Properties predicted by machine learning for materials that may not exist (not first-principles results):

When Al₃MnN₄ (#8) is calculated with ML-r2SCAN, the bulk modulus K is 194 GPa.

When a-Ga₁₁Ge₁₃Te₇₆ is calculated with an ML model of a learned potential, the dens. is 5.38 g/cm^3.

When tungsten at the niobium position (WNb) in NbAg₃Se₂S₂ (#35) is calculated with ML-r2SCAN+rVV10 with HSE06 band edges (remark: further charges may be stable), the charge-state transition level (+1/0) referenced to the VBM is 1.09 eV.

When a-(Al₂O₃)₀.₂₉₁(BaO)₀.₃₄(P₂O₅)₀.₁₂₈(SiO₂)₀.₂₄₁ is calculated with ML-r2SCAN with HSE06's shift (remark: a learned potential made the glass; this method failed a lab check), the predicted Eg (Tauc) is 6.34 eV.

We ran ML-HSE06+SOC on the AlGaN (87.5% Al)/In₀.₁₈₇₅Al₀.₃₇₅Ga₀.₄₃₇₅N heterojunction, (0001) orientation, at the in-plane lattice constant of AlN (remark: this method failed a lab check) and found that its conduction-band edge of the second layer above that of the first layer is -1.36 eV.

When Sr6CaMgZn2 (P4/mmm) is calculated with ML-r2SCAN, the shear elastic modulus is 10.7 GPa.

When the interchange of one Sn atom and one Se atom in SiSn₃Se₆S₂ (#140) (charge: 0) is calculated with ML-r2SCAN+rVV10, the total energy change on exchanging the positions of two nearby atoms is 2.87 eV.

We ran ML-r2SCAN+rVV10 on GaCuS₂ (#115) and found that its bulk modulus K is 90 GPa.

When Be₄ZnO₅ (#82) is calculated with ML-DD-RSH-CAM with spin-orbit coupling, the predicted band gap is 8.88 eV.

We ran ML-r2SCAN+rVV10 on a PtSeCl₂(110) slab (#2) and found that its ionization potential is 6.89 eV.

We ran ML-r2SCAN+rVV10 with HSE06 band edges on P4̄m2 Ga₂AsP (100) [zincblende (110)] on a P4̄3m Cu₃VSe₄ (100) substrate and found that its valence-band edge of the film above that of the substrate is 0.20 eV.

We ran ML-HSE06 on a-Ga₁₇Te₁₀Se₇₃ (remark: a learned potential made the glass) and found that its predicted Eg excluding tail states is 1.68 eV.

We ran ML-r2SCAN+rVV10 with HSE06 band edges on the Ta (110)/MgAl₂O₄ (001) interface and found that its electron Schottky barrier is 2.70 eV.

When the (100) surface of Pd5Os3 (C2/c) is calculated with ML-r2SCAN, the electron work function is 4.81 eV.

When Mo₆V₃Hf (#2) is calculated with ML-r2SCAN, the predicted band gap is 0.00 eV.

When PuTa₄₉Si₂₃TcB₄ (#65) is calculated with ML-r2SCAN, the shear elastic modulus is 127 GPa.